Surrogate-model predictions for possibly hypothetical materials (not calculations):

compound; symmetry; system; method; remark; (0/+) donor level above the valence band [eV]
KCdSb; P4/nmm; indium-for-cadmium substitution; ML-HSE; further charges may be stable; 0.37
LaVO4; I41/a; interstitial V; ML-r²SCAN with HSE06 band edges; further charges may be stable; 3.47
CdV2O6; C2/m; In on Cd's site; ML-r²SCAN with HSE06 band edges; further charges may be stable; 2.82
Ba3P2O8; P21/c; Sr on Ba's site; ML-r²SCAN+rVV10 with HSE06 band edges; further charges may be stable; 0.93
ZrPtO4; P2/c; scandium-for-platinum substitution; ML-r²SCAN with HSE06 band edges; further charges may be stable; 0.22
PdThS3; Pnma; interstitial H; ML-DD-RSH-CAM; further charges may be stable; 1.35
MgTe; P6_3mc; native magnesium interstitial; ML-r²SCAN+rVV10 with HSE06 band edges; further charges may be stable; 2.60
MgCdGe2As4; I-4; bismuth-for-arsenic substitution; ML-HSE; further charges may be stable; 0.10
Ca2FeSbO6; P-1; Fe vacancy; ML-HSE; further charges may be stable; 0.82
InAl31N32; P-43m; hydrogen interstitial; ML-HSE; further charges may be stable; 3.39
Ag2Al2Te3S; C2; copper-for-aluminum substitution; ML-r²SCAN+rVV10 with HSE06 band edges; further charges may be stable; 0.13
InSiP3; Pnma; S on P's site; ML-r²SCAN with HSE06 band edges; further charges may be stable; 0.45
La3CdAlTe7; P6_3; cadmium monovacancy; ML-r²SCAN with HSE06 band edges; further charges may be stable; 0.24
SnLaAgSeS2; Cmcm; zirconium-for-lanthanum substitution; ML-r²SCAN+rVV10 with HSE06 band edges; further charges may be stable; 1.48
Ba2CaTe3; P-3m1; lithium-for-calcium substitution; ML-r²SCAN with HSE06 band edges; further charges may be stable; 0.16
BaZnSiO4; P6_3; native zinc interstitial; ML-DD-RSH-CAM; further charges may be stable; 5.57
MgHgSn2As4; I-4; oxygen-for-arsenic substitution; ML-r²SCAN+rVV10 with HSE06 band edges; further charges may be stable; 0.36
InAl3P4; P-43m; native aluminum interstitial; ML-HSE; further charges may be stable; 2.34
FeScW2O8; P-1; oxygen monovacancy; ML-HSE; further charges may be stable; 0.91
MgZn2CdSe4; C2/m; iodine-for-selenium substitution; ML-HSE; further charges may be stable; 2.27
Ca5O4S; Immm; O vacancy; ML-r²SCAN+rVV10 with HSE06 band edges; further charges may be stable; 3.28
H22C12N12O7; P2; native hydrogen interstitial; ML-HSE; further charges may be stable; 2.76
N20H14Al2; P-1; aluminum monovacancy; ML-DD-RSH-CAM; further charges may be stable; 2.24
Li2As2Br3Cl9; Pm; selenium-for-bromine substitution; ML-r²SCAN with HSE06 band edges; further charges may be stable; 1.01